Estimates for ideal, clean interfaces

{"compound": "CrB-type TaB (010) deposited on orthorhombic Ta5B6 (111)", "method": "surrogate r2SCAN+rVV10", "work per unit area to separate the interface into two free surfaces [J/m²]": 5.82}
{"compound": "orthorhombic HfSi (210) deposited on tetragonal Na2HgO2 (001)", "method": "surrogate r2SCAN+rVV10", "remark": "this method failed a lab check: work of separation", "work per unit area to separate the interface into two free surfaces [J/m²]": 0.88}
{"compound": "trigonal Li2CeP2 (0001) deposited on cubic PbF2 (111)", "method": "surrogate r2SCAN+rVV10", "work per unit area to separate the interface into two free surfaces [J/m²]": 1}
{"compound": "tetragonal SnO2 (100) deposited on rhombohedral GaBO3 (10-11)", "method": "surrogate r2SCAN+rVV10", "work per unit area to separate the interface into two free surfaces [J/m²]": 1.07}
{"compound": "hexagonal Sr (10-11) deposited on hexagonal PtSb (10-10)", "method": "surrogate r2SCAN+rVV10", "work per unit area to separate the interface into two free surfaces [J/m²]": 2.04}
{"compound": "monoclinic MoO2 (10-1) deposited on hexagonal C (0001)", "method": "surrogate r2SCAN+rVV10", "work per unit area to separate the interface into two free surfaces [J/m²]": 0.44}
{"compound": "P63/mmc Co(10-10) on P-4m2 Ga2AsP(001) [zincblende (100)]", "method": "surrogate r2SCAN+rVV10", "remark": "this method failed a lab check: work of separation", "work per unit area to separate the interface into two free surfaces [J/m²]": 2.24}
{"compound": "tetragonal Sr3Ti2O7 (001) deposited on tetragonal CdZnTe2 (001) [zincblende (100)]", "method": "surrogate r2SCAN+rVV10", "work per unit area to separate the interface into two free surfaces [J/m²]": 0.62}
{"compound": "hexagonal Tc (10-11) deposited on tetragonal ZrAl3 (101)", "method": "surrogate r2SCAN+rVV10", "work per unit area to separate the interface into two free surfaces [J/m²]": 4.32}
{"compound": "Bi(0001) on Ta2C(0001) (anti-CdI2 structure)", "method": "surrogate r2SCAN+rVV10", "remark": "this method has passed no lab check, and failed one on pairs that react", "reversible work per unit area to separate the interface into two free surfaces [J/m²]": 1.96}
{"compound": "tetragonal AgGaSe2 (101) deposited on α-GaGeTe (0001)", "method": "surrogate r2SCAN+rVV10", "work per unit area to separate the interface into two free surfaces [J/m²]": 0.22}
{"compound": "tetragonal Y2BiO2 (103) deposited on tetragonal BaTe3 (101)", "method": "surrogate r2SCAN+rVV10", "remark": "this method failed a lab check: work of separation", "work per unit area to separate the interface into two free surfaces [J/m²]": 0.84}
{"compound": "cubic YZn (100) deposited on α-Ti2Se (100)", "method": "surrogate r2SCAN+rVV10", "work per unit area to separate the interface into two free surfaces [J/m²]": 2.93}
{"compound": "tetragonal Rb2CaH4 (001) deposited on orthorhombic RuAs2 (101)", "method": "surrogate r2SCAN+rVV10", "work per unit area to separate the interface into two free surfaces [J/m²]": 0.58}
{"compound": "P42/mnm MoO2(101) on P-421c Pd4Se(110)", "method": "surrogate r2SCAN+rVV10", "work per unit area to separate the interface into two free surfaces [J/m²]": 2.16}
{"compound": "tetragonal TaP (001) deposited on MAX-phase Zr2InN (0001)", "method": "surrogate r2SCAN+rVV10", "work per unit area to separate the interface into two free surfaces [J/m²]": 4.45}
{"compound": "orthorhombic Pb3O4 (110) deposited on orthorhombic SrGd2O4 (100)", "method": "surrogate r2SCAN+rVV10", "work per unit area to separate the interface into two free surfaces [J/m²]": 1.06}
{"compound": "monoclinic As2Te3 (100) deposited on tetragonal SnF4 (001)", "method": "surrogate r2SCAN+rVV10", "work per unit area to separate the interface into two free surfaces [J/m²]": 0.21}
{"compound": "tetragonal Ta2Se (001) deposited on C11b TaNi2 (112)", "method": "surrogate r2SCAN+rVV10", "work per unit area to separate the interface into two free surfaces [J/m²]": 1.48}
{"compound": "monoclinic La2Si2O7 (011) deposited on tetragonal Si3Ge (110) [diamond structure (100)]", "method": "surrogate r2SCAN+rVV10", "work per unit area to separate the interface into two free surfaces [J/m²]": 1.35}
{"compound": "P-421c Pd4Se(110) on Fddd TiSi2(111)", "method": "surrogate r2SCAN+rVV10", "work per unit area to separate the interface into two free surfaces [J/m²]": 3.77}
{"compound": "I-42d AgGaTe2(101) on I41/amd LuVO4(100)", "method": "surrogate r2SCAN+rVV10", "work per unit area to separate the interface into two free surfaces [J/m²]": 0.3}
{"compound": "cubic Ca (110) deposited on cubic CaO (100)", "method": "surrogate r2SCAN+rVV10", "remark": "this method failed a lab check: work of separation", "work per unit area to separate the interface into two free surfaces [J/m²]": 0.58}
{"compound": "P4/mmm NbIr(100) on Fm-3m MgSe(100)", "method": "surrogate r2SCAN+rVV10", "remark": "this method failed a lab check: work of separation", "work per unit area to separate the interface into two free surfaces [J/m²]": 2.04}